Machine-learning estimates, not calculations

We ran surrogate HSE06 on interstitially diffusing As in charge state +3 in tetragonal ZrO2 and found that its rate-limiting migration barrier is 2.05 eV.
When vacancy-assisted Cd on Si sites (with V_Si) in the -2 charge state in 3C-SiC is calculated with surrogate r2SCAN, the diffusion barrier is 4.07 eV.